Learned estimates of DFT results for materials that may not exist.

ML-HSE run on amorphous Si80La17Mg3 oxide (remark: a learned potential made the glass) finished: estimated gap with tail states = 5.80 eV
ML-r²SCAN+rVV10 with HSE06 band edges run on triclinic TlGeSe3 (P1), selenium-site vacancy, optimal growth conditions for forming the defect (remark: further charges may be stable) finished: formation energy with Fermi level in mid gap = 0.65 eV
ML-r²SCAN+rVV10 run on delafossite PtCoO2(0001)/cubic MgAu(100) interface (remark: this method failed a lab check) finished: work of separation = 4.78 J/m²
an ML model of a dielectric-dependent hybrid + SOC run on interface of BaxCa1−xTiO3 (x = 0.5) with NaNbO3 grown on KNbO3(001) (remark: this method failed a lab check) finished: electron barrier from the first layer into the second = -0.30 eV